Estimated by a model fitted to DFT

Within ML-estimated r2SCAN+rVV10, Pnma HfSi(110) on I41md NbP(103) is found to have a work of separation of 2.68 J/m².
Within ML-estimated r2SCAN+rVV10, P4$_2$/mnm dititanium nitride (110)/I-4 boron arsenate (100) (remark: this method failed a lab check: work of separation) is found to have a work of separation of 3.61 J/m².
CuZn (110) on Sr-ended strontium zirconate (010) (orthorhombic perovskite type) was studied in ML-estimated r2SCAN+rVV10 (remark: this method failed a lab check: a work of adhesion's change between two substrates), where its work of separation equals 0.98 J/m².
Within ML-estimated r2SCAN+rVV10, I41/a BaMoO4(001) on P4/nmm AgLaOS(102) is found to have a work of separation of 0.86 J/m².
vanadium (110) on Ta-ended tantalum diboride (0001) (aluminium diboride type) was studied in ML-estimated r2SCAN+rVV10 (remark: this method has passed no lab check, and failed one on pairs that react), where its work of separation equals 5.51 J/m².
Within ML-estimated r2SCAN+rVV10, Fm-3m Pt(110) on C2/m MgV2O6(001) (remark: this method failed a lab check: work of separation) is found to have a work of separation of 1.18 J/m².
chromium (110) on barium tungstate (101) (scheelite type) was studied in ML-estimated r2SCAN+rVV10 (remark: this method failed a lab check: a work of adhesion's change between two substrates), where its work of separation equals 0.7 J/m².
Pnma Pd3B(001) on F-43m ZnTe(110) was studied in ML-estimated r2SCAN+rVV10 (remark: this method failed a lab check: work of separation), where its work of separation equals 1.26 J/m².
Pm-3m ScPd3(110) on Im-3m W(110) was studied in ML-estimated r2SCAN+rVV10, where its work of separation equals 4.43 J/m².
Within ML-estimated r2SCAN+rVV10, P6/mmm yttrium disilicide (10-11)/Im-3m sodium (100) is found to have a work of separation of 0.82 J/m².
Within ML-estimated r2SCAN+rVV10, Pm-3m YAg (100)/P4/mbm Hf$_3$Ge$_2$ (110) is found to have a work of separation of 3.4 J/m².
P-3m1 silicon ditelluride (10-10)/P-3m1 neodymium oxide (0001) was studied in ML-estimated r2SCAN+rVV10 (remark: this method failed a lab check: work of separation), where its work of separation equals 0.47 J/m².
Within ML-estimated r2SCAN+rVV10, P-6m2 MoP(10-10) on P42/mnm TiO2(100) (remark: this method failed a lab check: work of separation) is found to have a work of separation of 0.69 J/m².
Cmmm Ta5B6(010) on Pnma Sr2Ge(100) was studied in ML-estimated r2SCAN+rVV10 (remark: this method failed a lab check: work of separation), where its work of separation equals 1.72 J/m².
Im-3m tungsten (111)/R-3m strontium nitride iodide (10-14) was studied in ML-estimated r2SCAN+rVV10 (remark: this method failed a lab check: work of separation), where its work of separation equals 1.8 J/m².
F-43m aluminum phosphide (111)B/Pc Ag$_2$ZnSiS$_4$ (010) was studied in ML-estimated r2SCAN+rVV10, where its work of separation equals 0.63 J/m².
Within ML-estimated r2SCAN+rVV10, I4/mcm titanium diantimonide (110)/P6$_3$/mmc Ru$_2$B$_3$ (10-12) is found to have a work of separation of 3.03 J/m².
Within ML-estimated r2SCAN+rVV10, Pnma platinum silicide (100)/F-43m silicon carbide (111)A (remark: this method failed a lab check: work of separation) is found to have a work of separation of 3.93 J/m².
P21/c LaTaO4(001) on P-43m Cu3TaS4(110) was studied in ML-estimated r2SCAN+rVV10, where its work of separation equals 1 J/m².
Fm-3m platinum (110)/I4/mcm strontium disulfide (112) was studied in ML-estimated r2SCAN+rVV10 (remark: this method failed a lab check: work of separation), where its work of separation equals 2.04 J/m².
I-43d yttrium sesquicarbide (100)/Pnnm osmium diphosphide (101) was studied in ML-estimated r2SCAN+rVV10 (remark: this method failed a lab check: work of separation), where its work of separation equals 2.64 J/m².
Within ML-estimated r2SCAN+rVV10, I4/m Ti$_4$O$_5$ (001)/Pm-3m KHgF$_3$ (100) (remark: this method failed a lab check: work of separation) is found to have a work of separation of 3.71 J/m².
tungsten (110) on molybdenum dioxide (−101) (tugarinovite type) was studied in ML-estimated r2SCAN+rVV10 (remark: this method has passed no lab check, and failed one on pairs that react), where its work of separation equals 3.24 J/m².
Within ML-estimated r2SCAN+rVV10, Immm V3B4(001) on Fm-3m Co2MnGa(110) is found to have a work of separation of 4.81 J/m².